Estimates for ideal, clean interfaces

ML-r2SCAN+rVV10 run on K₂PtS₂ (011) on PtAs₂ (110) finished: ideal work of separation = 0.39 J/m2
ML-r2SCAN+rVV10 run on ScRh₃ (111) on ilmenite-type CaSnO₃ (0001) (remark: this method failed a lab check: work of separation) finished: ideal work of separation = 1.33 J/m2
ML-r2SCAN+rVV10 run on Nb (110) on Cr₃Si (110) finished: ideal work of separation = 5.33 J/m2
ML-r2SCAN+rVV10 run on Pm-3m HfRu(111) on I-42d CaGeN2(001) (remark: this method failed a lab check: work of separation) finished: ideal work of separation = 3.55 J/m2
ML-r2SCAN+rVV10 run on Ru (0001) on FePt (101) finished: ideal work of separation = 4.97 J/m2
ML-r2SCAN+rVV10 run on Ni₂Ge (001) on KAlF₄ (001) (remark: this method failed a lab check: work of separation) finished: ideal work of separation = 0.25 J/m2
ML-r2SCAN+rVV10 run on Mo₅Si₃ (110) on RbHoSe₂ (101̄1) (remark: this method failed a lab check: work of separation) finished: ideal work of separation = 1.34 J/m2
ML-r2SCAN+rVV10 run on TiIr₃ (100) on Nb₃Au (100) finished: ideal work of separation = 5.32 J/m2
ML-r2SCAN+rVV10 run on VNi₃ (112) on Th₃Sb₄ (110) (remark: this method failed a lab check: work of separation) finished: ideal work of separation = 2.67 J/m2
ML-r2SCAN+rVV10 run on LaH₂ (111) on Ti₃InN (111) finished: ideal work of separation = 2 J/m2
ML-r2SCAN+rVV10 run on Ti (0001) on Ba₂TiSi₂O₈ (110) (remark: this method failed a lab check: work of separation) finished: ideal work of separation = 2.51 J/m2
ML-r2SCAN+rVV10 run on SiC (110) (F4̄3m) on NaI (100) finished: ideal work of separation = 0.69 J/m2
ML-r2SCAN+rVV10 run on V₅Si₃ (110) on ScNi₂ (100) finished: ideal work of separation = 4.45 J/m2
ML-r2SCAN+rVV10 run on LaCd (110) on ZrNi₃ (101̄0) finished: ideal work of separation = 3.2 J/m2
ML-r2SCAN+rVV10 run on PrB₆ (111) on Pt (111) finished: ideal work of separation = 3.33 J/m2
ML-r2SCAN+rVV10 run on CuAl₂ (211) on WSe₂ (0001) (remark: this method failed a lab check: work of separation) finished: ideal work of separation = 0.51 J/m2
ML-r2SCAN+rVV10 run on Au (110) on ZnF₂ (100) (remark: this method failed a lab check: work of separation) finished: ideal work of separation = 0.46 J/m2
ML-r2SCAN+rVV10 run on ZrS (001) on In₂S₃ (001) (remark: this method failed a lab check: work of separation) finished: ideal work of separation = 0.47 J/m2
ML-r2SCAN+rVV10 run on Gd₂BiO₂ (001) on Ag₂F (101̄0) finished: ideal work of separation = 3.24 J/m2
ML-r2SCAN+rVV10 run on WTe₂ (001) on Ta (110) finished: ideal work of separation = 1.68 J/m2
ML-r2SCAN+rVV10 run on CdF₂ (110) covered by Ni (001) (remark: this method failed a lab check: a work of adhesion's change between two substrates) finished: ideal work of separation = 1.36 J/m2
ML-r2SCAN+rVV10 run on Pm-3m MgAg(111) on Fm-3m Rb2Te(111) (remark: this method failed a lab check: work of separation) finished: ideal work of separation = 0.48 J/m2
ML-r2SCAN+rVV10 run on TiSi-terminated Ti₅Si₃ (0001) covered by Rh (001) (remark: this method has passed no lab check, and failed one on pairs that react) finished: ideal work of separation = 5.25 J/m2
ML-r2SCAN+rVV10 run on MoGe₂ (101) on ZrTe (101̄1) finished: ideal work of separation = 2.59 J/m2
ML-r2SCAN+rVV10 run on Os (0001) on Nb₂C (100) finished: ideal work of separation = 4.08 J/m2
ML-r2SCAN+rVV10 run on Fe (110) on ThRh₃ (100) finished: ideal work of separation = 4.73 J/m2
ML-r2SCAN+rVV10 run on MoP (101̄0) on Ag₂SiS₃ (001) (remark: this method failed a lab check: work of separation) finished: ideal work of separation = 0.71 J/m2
ML-r2SCAN+rVV10 run on BaZnO₂ (011̄2) on SrS (100) finished: ideal work of separation = 1.03 J/m2
ML-r2SCAN+rVV10 run on Pnma YCuS2(100) on P4/nmm SnO(001) finished: ideal work of separation = 0.45 J/m2
ML-r2SCAN+rVV10 run on AlP (111)A on CaI₂ (0001) finished: ideal work of separation = 0.24 J/m2
ML-r2SCAN+rVV10 run on Pmmn Ag3Sn(001) on Pm-3m TiRu(100) finished: ideal work of separation = 3.22 J/m2
ML-r2SCAN+rVV10 run on V (110) on CaMg₂N₂ (101̄1) (remark: this method failed a lab check: work of separation) finished: ideal work of separation = 1.66 J/m2